Predictions of a model fitted to DFT for real and hypothetical materials

According to ML-r2SCAN+rVV10, P-6m2 MoP (0001) on top of Fd-3m MgAl2O4 (110) (remark: this method failed a lab check) has a W_sep of 1.82 J/m^2. At the ML-r²SCAN level, RbLiRe2O8 (space group C2/m) shows an ion-clamped dielectric constant of 2.57. According to ML-r²SCAN, Ca3Au9Sn2 (space group Immm) has a Drude plasma frequency of 4.36 eV. According to ML-r2SCAN+U and HSE06, BaMgNiF6 (space group P-31c) has a static relative permittivity of 6.7. According to an ML model of a learned potential, non-crystalline Si0.61Ta0.36Al0.03O1.797N0.245 has a mass density (ρ) of 4.13 g/cm³. At the ML-r²SCAN level, ScAg on Ge(111) shows an areal energy density of the interface of -0.83 J/m^2. According to ML-r²SCAN, Si3O4 (space group Pbam) (at 300 K) has a lattice thermal conductivity κ_l in the absence of isotopic disorder of 27.9 W/(m·K). According to ML-r²SCAN, the Zr21Si6C6As22(0001) surface (space group R-3m) has a work function of 5.57 eV.